At the ML-DFT (r2SCAN) level, a (0001) slab of Ba3LuO9Ru2 (P6_3/mmc) (from the bulk band edges) shows an ionization energy of 2.38 eV. According to ML-DFT (r2SCAN), a (100) slab of AlBHfO5 (P2_1/c) (from the bulk band edges) has an ionization energy of 7.72 eV.